Machine-learning estimates for known or invented materials (not simulated directly).

At the ML-r2SCAN+rVV10 level, amorphous Zr54Bi25H21 (at.%, 1.640 g/cm3) (remark: a learned potential made the glass) shows a ΔEf of -0.4 eV atom⁻¹.
At the ML-r2SCAN+rVV10 level, amorphous S46Ti27Zn27 oxide (remark: a learned potential made the glass) shows a ΔEf of -2.2 eV atom⁻¹.
According to ML-r2SCAN+rVV10, amorphous Al2O3–MgO–HfO2 (51.5 mol% Al2O3, 27.3 mol% MgO, 21.2 mol% HfO2) (remark: a learned potential made the glass) has a ΔEf of -3.3 eV atom⁻¹.
At the ML-r2SCAN+rVV10 level, amorphous PbO–BaO (57 mol% PbO, 43 mol% BaO) (remark: a learned potential made the glass) shows a ΔEf of -1.8 eV atom⁻¹.
At the ML-r²SCAN level, Co70Ta7P23 glass (at.%) (remark: a learned potential made the glass) shows a ΔEf of -0.2 eV atom⁻¹.
According to ML-r2SCAN+rVV10, amorphous Al2O3–Y2O3 (77 mol% Al2O3, 23 mol% Y2O3) (remark: a learned potential made the glass) has a ΔEf of -3.4 eV atom⁻¹.
According to ML-r2SCAN+rVV10, amorphous Ga2O3–La2O3–GeO2 (75.2 mol% Ga2O3, 15.2 mol% La2O3, 9.5 mol% GeO2) (remark: a learned potential made the glass) has a ΔEf of -2.3 eV atom⁻¹.
According to ML-r2SCAN+rVV10, amorphous W80As20 oxynitride with 50% N (remark: a learned potential made the glass) has a ΔEf of -1.3 eV atom⁻¹.
At the ML-r2SCAN+rVV10 level, amorphous TiO2–La2O3–HfO2 (70.7 mol% TiO2, 22 mol% La2O3, 7.3 mol% HfO2) (remark: a learned potential made the glass) shows a ΔEf of -3.6 eV atom⁻¹.
According to ML-r2SCAN+rVV10, amorphous In13Sn4As11Se72 (at.%) (remark: a learned potential made the glass) has a ΔEf of -0.2 eV atom⁻¹.
At the ML-r2SCAN+rVV10 level, amorphous ZnO–MgO–In2O3–Ga2O3 (70.4 mol% ZnO, 17.9 mol% MgO, 6.7 mol% In2O3, 5 mol% Ga2O3) (remark: a learned potential made the glass) shows a ΔEf of -1.8 eV atom⁻¹.
According to ML-r2SCAN+rVV10, amorphous Co57Si39Ti4 oxide (remark: a learned potential made the glass) has a ΔEf of -2.4 eV atom⁻¹.
According to ML-r2SCAN+rVV10, amorphous Si90Ca10 oxynitride with 27% N (remark: a learned potential made the glass) has a ΔEf of -2.4 eV atom⁻¹.
At the ML-r2SCAN+rVV10 level, amorphous Sn52Ge26Se22 (at.%) (remark: a learned potential made the glass) shows a ΔEf of 0.0 eV atom⁻¹.
According to ML-r2SCAN+rVV10, amorphous Ge54Te16S30 (at.%) (remark: a learned potential made the glass) has a ΔEf of 0.0 eV atom⁻¹.
According to ML-r2SCAN+rVV10, amorphous Si94Y6 oxynitride with 81% N (remark: a learned potential made the glass) has a ΔEf of -1.4 eV atom⁻¹.
According to ML-r2SCAN+rVV10, amorphous Ta2O5–Nb2O5–WO3 (47.2 mol% Ta2O5, 41.5 mol% Nb2O5, 11.3 mol% WO3) (remark: a learned potential made the glass) has a ΔEf of -2.9 eV atom⁻¹.
At the ML-r²SCAN level, Nb43Pt20Au20As17 glass (at.%) (remark: a learned potential made the glass) shows a ΔEf of -0.3 eV atom⁻¹.
At the ML-r2SCAN+rVV10 level, amorphous Si46As25Se18S11 (at.%) (remark: a learned potential made the glass) shows a ΔEf of -0.1 eV atom⁻¹.
At the ML-r2SCAN+rVV10 level, amorphous Ta2O5–Al2O3–HfO2 (46.2 mol% Ta2O5, 24.8 mol% Al2O3, 29.1 mol% HfO2) (remark: a learned potential made the glass) shows a ΔEf of -3.2 eV atom⁻¹.
At the ML-r2SCAN+rVV10 level, amorphous Ta0.93Y0.07O0.68N1.16 (remark: a learned potential made the glass) shows a ΔEf of -2.0 eV atom⁻¹.
According to ML-r²SCAN, Co49Ta21Fe15Nb15 glass (at.%) (remark: a learned potential made the glass) has a ΔEf of 0.1 eV atom⁻¹.
At the ML-r2SCAN+rVV10 level, amorphous Zn20Sn14In11Se55 (remark: a learned potential made the glass) shows a ΔEf of -0.5 eV atom⁻¹.
At the ML-r2SCAN+rVV10 level, amorphous Si0.4B0.4Ba0.2O0.67N0.62 (remark: a learned potential made the glass) shows a ΔEf of -2.0 eV atom⁻¹.